Machine-learning estimates, not calculations

The O vacancy paired with interstitial Mn in polar orthorhombic HfO2 (space group Pca21) was studied in ML-estimated HSE06, where its binding energy (positive if they attract) (v_O(+1) + Mn_i(0) → v_O–Mn_i(+1)) equals 1.26 eV.
Within ML-estimated HSE06, a single Nb atom replacing Al and La on the Al sublattice side by side in α-Al2O3 is found to have a binding energy with pair and constituents neutral of 0.35 eV.
A cobalt interstitial beside a missing calcium atom in CaF2 (space group Fm-3m) was studied in ML-predicted HSE06, where its defect-pair binding energy for v_Ca(-2) + Co_i(-1) → v_Ca–Co_i(-3) equals -0.25 eV.
Within surrogate HSE06, Li on Ga's site next to Te on N's site in wurtzite GaN is found to have a binding energy for Li_Ga(-2) + Te_N(+1) → Li_Ga–Te_N(-1) of 2.06 eV.
N_Ti bound to a nearest-neighbour Ti vacancy in TiC (space group Fm-3m) (rock-salt) was studied in ML-predicted r2SCAN, where its migration enthalpy equals 5.14 eV.
The Au-on-Ge substitution immediately neighbouring one F atom in an interstitial position in alpha-Ge was studied in ML-predicted HSE06, where its binding energy associated with Au_Ge(0) + F_i(+1) → Au_Ge–F_i(+1) equals 0.49 eV.
A complex of Hf replacing a La atom and a Se_O substitution in hexagonal La2O3 (space group P-3m1) was studied in ML-predicted HSE06 (remark: shallow levels aren't counted), where its energy of the +7/+5 transition above the valence band top equals 0.57 eV.
Within estimated r2SCAN, diffusing Pd interstitials in the 0 charge state in Sc2O3 (bixbyite) is found to have a diffusion barrier of 0.93 eV.
Within ML-estimated r2SCAN, the P_Ni-V_Ni pair in Ni (fcc) is found to have a migration barrier of 1.18 eV.
Ge atom at an interstitial site, q = +1 in zinc-blende BAs was studied in surrogate r2SCAN, where its migration enthalpy equals 1.63 eV.
The S_O-N_i pair in monoclinic ZrO2 was studied in ML-HSE06, where its binding energy for E_F pinned at the host's own trapped hole's level equals -2.1 eV.
Within ML-HSE06, the 1NN complex of Au occupying one Si site with Au occupying one Si site in Si-I is found to have a binding energy of the complex formed via Au_Si(-1) + Au_Si(-1) → Au_Si–Au_Si(-2) of 1.27 eV.
The Be_Si-Te_Si complex in 3C-SiC was studied in ML-estimated HSE06 (remark: shallow levels aren't counted), where its ε(+1/0) above the valence band maximum equals 0.43 eV.
The W_Zn-Y_Zn complex in InGaZnO4 (space group P2/m) (an ordered alloy) was studied in ML-HSE06 (remark: shallow levels aren't counted), where its energy of the +3/+2 transition below the conduction band bottom equals 0.56 eV.
Within estimated HSE06, an empty S lattice site and Br substituting for S on neighbouring sites in bulk 2H-MoS2 is found to have a Fermi-level-dependent binding energy at the valence band's top of 0.03 eV.
Sb on Hf's site next to a vacancy of Si in HfSiO4 (space group I41/amd) was studied in ML-HSE06 (remark: shallow levels aren't counted), where its +1/0 level, VBM-referenced equals 1.78 eV.
Within ML-predicted r2SCAN, the interstitial In atom with charge +3 in Cu2O (cuprite) is found to have a long-range migration barrier of 0.56 eV.
The Cr_i-H_i complex in bulk hexagonal BN was studied in estimated HSE06, where its fixed-charge binding energy (q = +3) equals -1.68 eV.
Cd on Y's site next to La on Y's site in cubic Y2O3 (space group Ia-3) was studied in surrogate HSE06, where its binding energy (positive if they attract) (between neutral defects) equals 0.23 eV.
Al on Zr's site next to Na on Zr's site in HfZrO4 (space group Pc) (an ordered alloy) was studied in ML-estimated HSE06, where its binding energy for E_F pinned at the conduction band's bottom equals -0.06 eV.
Ga on O's site next to N on O's site in quartz (SiO2) (space group P3221) was studied in estimated HSE06, where its energy lowering upon pairing, Ga_O(0) + N_O(0) → Ga_O–N_O(0) equals 2.82 eV.
Migration of interstitial Ge in ZnO (space group P63mc) (wurtzite, charge 0) was studied in ML-r2SCAN, where its rate-limiting migration barrier equals 0.96 eV.
Aluminum on the lanthanum site next to gallium substituting for lanthanum in rhombohedral LaAlO3 (space group R-3c) was studied in surrogate HSE06, where its binding energy, neutral complex from neutral partners equals 0.31 eV.
Within surrogate HSE06, the Ge_Si-C_i pair in beta-Si3N4 (space group P63/m) is found to have a fixed-charge binding energy (q = -2) of 0.46 eV.